Estimates for ideal, clean interfaces

According to ML-r2SCAN+rVV10, FeNi₃(111) (Pm3̄m) on CeO₂(111) (Fm3̄m) (remark: this method failed a lab check: work of separation) has an interfacial work of separation of 1.98 J m-2.
At the ML-r2SCAN+rVV10 level, Sr(111) in contact with Sc-terminated ScB₂(112̄1) (remark: this method has passed no lab check, and failed one on pairs that react) shows an interfacial work of separation of 1.13 J m-2.
According to ML-r2SCAN+rVV10, Fd-3m Ti2C(100) on P4/mmm TaRu(110) has an interfacial work of separation of 3.99 J m-2.
At the ML-r2SCAN+rVV10 level, TbMg(110) (Pm3̄m) on TbN(100) (Fm3̄m) (remark: this method failed a lab check: work of separation) shows an interfacial work of separation of 1.14 J m-2.
According to ML-r2SCAN+rVV10, CaNb₂O₄(010) (Pbcm) on CaPdF₆(112̄0) (R3̄) has an interfacial work of separation of 3.22 J m-2.
According to ML-r2SCAN+rVV10, LaNi₂(110) (Fd3̄m) on Co(111) (Fm3̄m) has an interfacial work of separation of 3.29 J m-2.
According to ML-r2SCAN+rVV10, AlP(111)B (F4̄3m) on SrCuAs(0001) (P6₃/mmc) has an interfacial work of separation of 1.07 J m-2.
At the ML-r2SCAN+rVV10 level, Co(101̄1) (P6₃/mmc) on SrGeTeO₆(0001) (P312) (remark: this method failed a lab check: work of separation) shows an interfacial work of separation of 0.45 J m-2.
At the ML-r2SCAN+rVV10 level, Im-3m W(110) on I4/mmm SnF4(001) (remark: this method failed a lab check: work of separation) shows an interfacial work of separation of 0.94 J m-2.
According to ML-r2SCAN+rVV10, F-43m AlP(110) on Fm-3m CaS(100) has an interfacial work of separation of 0.4 J m-2.
At the ML-r2SCAN+rVV10 level, PbTiO₃(100) (P4mm) on K₂MgH₄(001) (I4/mmm) shows an interfacial work of separation of 1.66 J m-2.
At the ML-r2SCAN+rVV10 level, Ti(0001) in contact with LiCl(110) (remark: this method failed a lab check: a work of adhesion's change between two substrates) shows an interfacial work of separation of 0.95 J m-2.
At the ML-r2SCAN+rVV10 level, Cd(0001) in contact with Ti-terminated CaTiO₃(010) (remark: this method failed a lab check: a work of adhesion's change between two substrates) shows an interfacial work of separation of 0.59 J m-2.
At the ML-r2SCAN+rVV10 level, C2/c LaNbO4(22-1) on Fm-3m Li2Te(111) shows an interfacial work of separation of 0.82 J m-2.
According to ML-r2SCAN+rVV10, Sr₃GeO(100) (Pnma) on BeS(110) (F4̄3m) has an interfacial work of separation of 0.67 J m-2.
At the ML-r2SCAN+rVV10 level, ZrRu(111) (Pm3̄m) on KZnF₃(110) (Pm3̄m) (remark: this method failed a lab check: work of separation) shows an interfacial work of separation of 1.92 J m-2.